Estimates, from a fitted model

Table. ML-estimated lattice parameter a [Å].
P4/mbm Li2B2GeRh5: 9.0
Ce₂Al₁₇ (P6₃/mmc, hexagonal): 10.0
I4/mcm Fe4MnSbB2: 5.82
FeCeVSi (Fm-3m, cubic): 5.42
LaGaIr₄ (F-43m, cubic): 7.1
Nb₂Ge₀.₉As₀.₁C (P6₃/mmc, hexagonal): 3.23
Ni₀.₅Cu₀.₅Co₂S₄ (Fd-3m, cubic): 9.9
RbTa₄O₆ (P4/mmm, tetragonal): 4.67